Machine-learning estimates, not calculations

{"compound": "Rb2Te(111) (Fm-3m) on top of SrBi2O4(100) (C2/m)", "method": "estimated r²SCAN+rVV10", "W_sep [J m-2]": 0.19}
{"compound": "MoP2(021) (Cmc21) on top of TiSi2(111) (Fddd)", "method": "estimated r²SCAN+rVV10", "W_sep [J m-2]": 2.39}
{"compound": "I4/mmm In(101) on F-43m BeS(111)A", "method": "estimated r²SCAN+rVV10", "remark": "this method failed a lab check: work of separation", "W_sep [J m-2]": 0.66}
{"compound": "TiSi2(001) (Cmcm) on top of NbC(100) (Fm-3m)", "method": "estimated r²SCAN+rVV10", "W_sep [J m-2]": 1.99}
{"compound": "TaB(010) (Cmcm) on top of V3Si(100) (Pm-3n)", "method": "estimated r²SCAN+rVV10", "W_sep [J m-2]": 5.67}
{"compound": "Tb2O2Te(101) (I4/mmm) on top of Sr4As2O(101) (I4/mmm)", "method": "estimated r²SCAN+rVV10", "W_sep [J m-2]": 0.95}
{"compound": "Zr5Te4(110) (I4/m) on top of TiIr3(100) (Pm-3m)", "method": "estimated r²SCAN+rVV10", "W_sep [J m-2]": 2.69}
{"compound": "Cu(001) deposited on YF3(010)", "method": "estimated r²SCAN+rVV10", "remark": "this method failed a lab check: a work of adhesion's change between two substrates", "W_sep [J m-2]": 0.43}
{"compound": "ZrSe3(001) (P21/m) on top of GdGaO3(110) (Pnma)", "method": "estimated r²SCAN+rVV10", "W_sep [J m-2]": 0.57}
{"compound": "Hf5Si3(0001) (P63/mcm) on top of TlBiTe2(0001) (R-3m)", "method": "estimated r²SCAN+rVV10", "remark": "this method failed a lab check: work of separation", "W_sep [J m-2]": 1.53}
{"compound": "CrSb(10-10) (P63/mmc) on top of RbSmSe2(10-11) (R-3m)", "method": "estimated r²SCAN+rVV10", "remark": "this method failed a lab check: work of separation", "W_sep [J m-2]": 0.47}
{"compound": "SmRh(111) (Pm-3m) on top of CuS(0001) (P63/mmc)", "method": "estimated r²SCAN+rVV10", "W_sep [J m-2]": 3.13}